# Neural-network predictions for known or invented materials

Ca2CuInO3S (#15) by ML-HSE06 => high-frequency dielectric constant 4.50
Y2LaTaON4 (011) (#42) by ML-r2SCAN => E_surf 1.44 J/m2
Ba0.5Ca0.5Zr0.75Sn0.25O3–LaLuO3 heterointerface on LaScO3(001) by an ML model of a dielectric-dependent hybrid+SOC (remark: this method failed a lab check) => conduction band step from Ba0.5Ca0.5Zr0.75Sn0.25O3 to LaLuO3 1.64 eV
P-3m1 Mg3Sb2 (10-11) grown on Fd-3m C (100) by ML-r2SCAN+rVV10 with HSE06 band edges => valence band step from C to Mg3Sb2 0.86 eV
Rh (100)/TiS3 monolayer by ML-r2SCAN+rVV10 => rigid work of separation 3.23 J/m2
CaIrSn2 (#63) by ML-r2SCAN => formation energy -0.61 eV atom⁻¹
Ga in Ag at 800 K by ML-r2SCAN => free energy of solute segregation to grain boundaries -0.19 eV
HgCd2Se3 (Fdd2) by ML-r2SCAN+D4 => bulk modulus K 52 GPa
interface between amorphous Hf0.6Ta0.4O1.6N0.4 and 4H-SiC by ML-r2SCAN with hybrid band edges (remark: a learned potential made the glass; this method failed a lab check) => conduction band step from 4H-SiC to Hf0.6Ta0.4O1.6N0.4 0.03 eV
amorphous Se31Te30Zr39 by ML-r2SCAN (remark: a learned potential made the glass) => ε(0) 22.1
IrCuZn6 (#25), neutral vacant Zn site, zinc chemical potential at its upper limit by ML-r2SCAN => E_form 0.63 eV
interface between crystalline Zr3AlC4 and amorphous HfO2, with 2 O/nm² at the interface by ML-r2SCAN (remark: a learned potential made the glass) => unrelaxed work of adhesion 3.58 J/m2
Ta4MoPt4WS8 (#156) by ML-HSE06 => estimated band-gap energy 0.00 eV
O-terminated diamond (111)–VAu2 interface by ML-r2SCAN => areal energy density of the interface -4.36 J/m2
P7S6O6F11 (P3) by ML-r2SCAN+rVV10 => mh* 7.3 m0
In0.375Al0.625P0.9375Sb0.0625–AlP heterointerface on Al0.8125Ga0.1875P(110) by ML-HSE06+SOC (remark: this method failed a lab check) => valence band step from AlP to In0.375Al0.625P0.9375Sb0.0625 0.79 eV
Ca2SnO4 (#62) by ML-r2SCAN0 => high-frequency dielectric constant 2.96
Cmcm BaPdS2 (110) grown on Pnma BaSi2O5 (100) by ML-r2SCAN+rVV10 with HSE06 band edges => valence band step from BaSi2O5 to BaPdS2 3.06 eV
Ga4C3 (#166), interstitial C by ML-HSE06 (remark: further charges may be stable) => charge-state transition level (0/-) referenced to the VBM 1.10 eV
2L-AlGeTe by ML-r2SCAN+rVV10 (remark: this method failed a lab check) => work of separation 0.241 J/m2
BiYO3/KTaO3 on PbHfO3(001) by an ML model of a dielectric-dependent hybrid+SOC (remark: this method failed a lab check) => conduction band step from BiYO3 to KTaO3 -0.89 eV
MnRhPaO6 (#102) by ML-r2SCAN+U => conduction-band effective mass 2.19 m0
ScAl2Ni14Pt5 (#137) by ML-r2SCAN => formation energy -0.34 eV atom⁻¹
LaxY1−xLuO3 (x = 0.5)–BaSnO3 heterointerface on SrHfO3(001) by an ML model of a dielectric-dependent hybrid+SOC (remark: this method failed a lab check) => valence band step from BaSnO3 to La0.5Y0.5LuO3 0.99 eV